ML estimates for known or invented materials

1. NaLiSn2Br6 (R3): ML-r²SCAN+rVV10 atomic volume 31 Å³/atom
2. BaCaGe3 (Cmcm): ML-r2SCAN ρ_0λ along the best axis 18 ×10⁻¹⁶ Ω m²
3. magnesium selenide (MgSe) (Fm-3m), lithium atom occupying a magnesium lattice site (Li_Mg): ML-r²SCAN, against HSE06's band edges deepest defect transition level, from the nearer of the VBM and CBM 0.31 eV
4. P63/mmc Mo2GaC(0001) on F-43m ScNiSb(100): ML-r²SCAN+rVV10 with HSE06 band edges (remark: this method failed a lab check) hole injection barrier 0.2 eV
5. CoAl(110) on top of VB(111): ML-r²SCAN+rVV10 (remark: this method failed a lab check) W_ad (capped at 2γ_metal) 4.4 J/m2
6. amorphous Hf60Zr24Ge16 oxide: ML-r²SCAN with HSE06's shift (remark: a learned potential made the glass; this method failed a lab check) n(633 nm) 2.07
7. BaYMg6 (Amm2): ML-r2SCAN ε′(633 nm) -10
8. double perovskite Sr2CaTeO6, at 300 kelvin: ML-r2SCAN median phonon scattering time for heat-carrying modes 9 ps
9. Rb2La2CeS6 (C2/m): ML-r²SCAN+rVV10 shifted to the HSE06 gap predicted onset–gap separation (E_onset − E_gap) 0.21 eV
10. Ba5Nb4O15(0001) [P-3m1] deposited on Na2HgO2(001) [I4/mmm]: ML-r²SCAN+rVV10 with HSE06 band edges ΔE_c (Ba5Nb4O15 relative to Na2HgO2) -0.1 eV
11. Pd5ZnIn2 (Immm): ML-r2SCAN calculated density 11 g/cm3
12. TlAlSe2 (P-4m2), at 300 kelvin: ML-r²SCAN+rVV10 lattice thermal diffusivity 0.8 mm²/s
13. YZr11 (P6/mmm): ML-r2SCAN intensity reflection coefficient at 550 nm 59 %
14. LaVAl2 (C2/m): ML-r2SCAN universal anisotropy 1.7
15. CsInF3 (I4/mcm), (110) slab, from the bulk band edges: ML-HSE06 CBM depth below vacuum 1.8 eV
16. PtAuInBi (P-3): ML-r2SCAN 700–1350 nm absorption cross section per volume of a sphere in water in the small-particle limit 3.8 μm²/μm³
17. HfTaCoO6 (P4_2nm): ML-r²SCAN+U and HSE06 IR intensity of the most intense mode 2776 km/mol
18. Ge3F (P4/mmm): ML-r2SCAN 400–700 nm absorption cross section per volume of a sphere in water in the small-particle limit 11 μm²/μm³
19. CsKSnSeS2 (C2/m): ML-HSE06 predicted direct band gap 3.1 eV
20. La2AuRh4 (I4/mmm): ML-r2SCAN ε_2 at 3 eV excluding the intraband (Drude) term 16
21. Ca2NiTe4O10Cl2 (P-1): ML-r²SCAN+U and HSE06 IR intensity of the most intense mode 2048 km/mol
22. Sr3LaMgTe4As9 (P-1): ML-r²SCAN and r²SCAN+rVV10 optical polarizability 85 Å³ per formula unit
23. LaIr2Al2B (P4/mmm): ML-r2SCAN ε_2 at 0.75 eV excluding the intraband (Drude) term 23
24. SrP2N4 (Cc): ML-GW (G0W0 from r²SCAN) predicted direct band gap 6.1 eV